# Learned estimates of DFT results for real and hypothetical materials

amorphous Co64P9B12W15 by ML-r2SCAN (remark: a learned potential made the glass) -> density 10.6 g/cm³